Surrogate-model predictions

According to ML-estimated HSE06, one Se atom in place of a host N atom as a nearest neighbour of an extra Mn atom between lattice sites in wurtzite GaN has a binding energy with pair and constituents neutral of -0.03 eV. At the ML-predicted DFT-HSE06 level, the vanadium interstitial paired with substitutional B in c-Si shows a pairing energy (energy cost of separating the pair) for (B$_{\mathrm{Si}}$–vanadium$_{\mathrm{i}}$)$^{•}$ formed from B$_{\mathrm{Si}}$′ + vanadium$_{\mathrm{i}}^{••}$ of 0.96 eV. At the estimated HSE06 level, a nearest-neighbor pair of a H_i interstitial and a Cr atom at an interstitial site in polar orthorhombic HfO2 (remark: shallow levels aren't counted) shows a transition level above valence band (-3/-4) of 6.01 eV. At the estimated HSE06 level, a chlorine atom occupying an oxygen site paired with a germanium atom occupying an yttrium site in bixbyite Y2O3 shows a binding energy for E_F pinned at the conduction band's bottom of 1.46 eV. At the surrogate HSE06 level, the C_i-Cr_i complex in alpha-quartz SiO2 [P3221] shows a binding energy at E_F = the valence band's top of -2.85 eV. According to ML-predicted HSE06, a complex of a C_Hf substitution and Ta on the Hf site in Hf0.5Zr0.5O2 in hafnia's polar orthorhombic form, with Hf and Zr in alternate (001) planes has a binding energy (positive if they attract) (C_Hf(+3) + Ta_Hf(+1) → C_Hf–Ta_Hf(+4)) of 0.14 eV. According to ML-estimated HSE06, the Hf_Zr substitutional defect directly beside a single Be interstitial in monoclinic ZrO2 has a defect-pair binding energy for Hf_Zr(0) + Be_i(0) → Hf_Zr–Be_i(0) of 0.05 eV. According to estimated HSE06, Cl at an interstitial site adjacent to the Zn-on-Ge substitution in quartz-type GeO2 (remark: shallow levels aren't counted) has a -1/-3 level below the conduction band minimum of 0.29 eV.